La5RhSb2 [P4mm] by ML-r2SCAN+rVV10 -> heat of formation -1.0 eV per atom